Predictions of a model fitted to DFT for possibly hypothetical materials (not simulated directly):

Q: What does ML-r²SCAN give for Ag2 Cd1 Ge1 O4 (space group Pmn2₁) (remark: without LO-TO splitting)?
A: The ω_max(Γ) is 748 cm-1.

Task: estimate the ML-r²SCAN result for Li₂(HGeO₃)F·H₂O (space group P2₁/m) (remark: without LO-TO splitting).
Answer: ω_max(Γ) 3738 cm-1

Task: estimate the ML-r²SCAN result for gadolinium pyrogermanate (space group C2/m) (remark: without LO-TO splitting).
Answer: ω_max(Γ) 910 cm-1

Q: What does ML-r²SCAN give for tin thallium sulfide (SnTl₄S₇) (space group Pmn2₁) (remark: without LO-TO splitting)?
A: The ω_max(Γ) is 378 cm-1.

Q: What does ML-r²SCAN+rVV10 give for In2Se5 (space group C2/c) (remark: without LO-TO splitting)?
A: The ω_max(Γ) is 258 cm-1.

Task: estimate the ML-r²SCAN+U result for Al1 Br4 Cu4 O3 Si1 (space group P1) (remark: without LO-TO splitting).
Answer: ω_max(Γ) 1049 cm-1

Q: What does ML-r²SCAN+U give for KFe(MoO₄)F·2H₂O (space group P2₁/m) (remark: without LO-TO splitting)?
A: The ω_max(Γ) is 3567 cm-1.

Q: What does ML-r²SCANh give for B2 Mg1 O6 Sn1 (space group P1̄) (remark: without LO-TO splitting)?
A: The ω_max(Γ) is 1324 cm-1.

Q: What does ML-r²SCAN give for CaRh2O4 (space group Fd-3m) (remark: without LO-TO splitting)?
A: The ω_max(Γ) is 606 cm-1.

Q: What does ML-r²SCAN give for chromium iridium silicide (CrIrSi₂) (space group P2₁/c) (remark: without LO-TO splitting)?
A: The ω_max(Γ) is 450 cm-1.

Q: What does ML-HSE06 give for HgTi2S5 (space group Cmcm) (remark: without LO-TO splitting)?
A: The ω_max(Γ) is 439 cm-1.

Q: What does ML-r²SCAN give for Be1 Cu2 Ge1 S3 Se1 (space group Cm) (remark: without LO-TO splitting)?
A: The ω_max(Γ) is 521 cm-1.

Task: estimate the ML-r²SCAN+U result for SrCoTeS6 (space group Cmce) (remark: without LO-TO splitting).
Answer: ω_max(Γ) 428 cm-1

Q: What does ML-r²SCAN give for cobalt nickel copper boride (Co₆NiCuB₄) (space group Pm) (remark: without LO-TO splitting)?
A: The ω_max(Γ) is 633 cm-1.

Q: What does ML-r²SCAN give for calcium beryllium molybdenum nitride (Ca₂BeMoN₄) (space group Pmn2₁) (remark: without LO-TO splitting)?
A: The ω_max(Γ) is 919 cm-1.

Task: estimate the ML-r²SCAN+rVV10 result for GdOBr (space group R-3m) (remark: without LO-TO splitting).
Answer: ω_max(Γ) 476 cm-1

Q: What does ML-HSEsol give for Ag4 Au2 Cd3 S12 Si3 (space group P1̄) (remark: without LO-TO splitting)?
A: The ω_max(Γ) is 578 cm-1.

Task: estimate the ML-r²SCAN result for Mg4MnS5 (space group C2/m) (remark: without LO-TO splitting).
Answer: ω_max(Γ) 338 cm-1

Task: estimate the ML-r²SCAN result for Ti₄CH₃ (space group R3̄m) (remark: without LO-TO splitting).
Answer: ω_max(Γ) 1145 cm-1

Task: estimate the ML-r²SCAN result for H₂₉C₃₉IN₂O₅ (space group P1̄) (remark: without LO-TO splitting).
Answer: ω_max(Γ) 3340 cm-1

Q: What does ML-HSE06 give for zinc tungsten oxide (Zn₃W₂O₉) (space group R3̄c) (remark: without LO-TO splitting)?
A: The ω_max(Γ) is 971 cm-1.

Q: What does ML-r²SCAN+rVV10 give for barium indium oxide (BaIn₂O₄) (space group P6₃22) (remark: without LO-TO splitting)?
A: The ω_max(Γ) is 670 cm-1.

Q: What does ML-r²SCAN+rVV10 give for Al1 P2 Rb1 Se7 (space group C2) (remark: without LO-TO splitting)?
A: The ω_max(Γ) is 480 cm-1.

Q: What does ML-r²SCAN give for CrO2F (space group Cc) (remark: without LO-TO splitting)?
A: The ω_max(Γ) is 996 cm-1.

Q: What does ML-r²SCAN give for Cs3 F24 Rb1 Sb1 Ta3 (space group P1̄) (remark: without LO-TO splitting)?
A: The ω_max(Γ) is 711 cm-1.

Q: What does ML-r²SCAN give for Al2 Cu1 O14 P4 (space group P2₁/c) (remark: without LO-TO splitting)?
A: The ω_max(Γ) is 1277 cm-1.

Task: estimate the ML-r²SCAN result for ordered Zn₀.₅Cd₀.₅In₂Se₄ (space group P1) (remark: without LO-TO splitting).
Answer: ω_max(Γ) 229 cm-1

Q: What does ML-PBE0 give for francium lead fluoride (Fr₆PbF₈) (space group R3̄) (remark: without LO-TO splitting)?
A: The ω_max(Γ) is 292 cm-1.

Task: estimate the ML-r²SCAN result for intermetallic Cs₅AuBi₂ (space group R3̄m) (remark: without LO-TO splitting).
Answer: ω_max(Γ) 141 cm-1

Q: What does ML-r²SCAN give for Mg1 O6 Sr2 Te1 (space group P2₁/c) (remark: without LO-TO splitting)?
A: The ω_max(Γ) is 767 cm-1.

Q: What does ML-r²SCAN+U give for SrFe(OsO3)2 (space group P-1) (remark: without LO-TO splitting)?
A: The ω_max(Γ) is 711 cm-1.

Q: What does ML-r²SCAN+U give for H4CuNi3(PO4)4 (space group Pm) (remark: without LO-TO splitting)?
A: The ω_max(Γ) is 3503 cm-1.